Os$_{2}$Cu$_{4}$LiH$_{13}$ (P6$_{3}$/mmc, no. 194) / ML-DFT-r2SCAN / static dielectric constant ε$_{0}$: 15
MgZnS2 (Pna21) / ML-DFT-r2SCAN / static dielectric constant ε$_{0}$: 7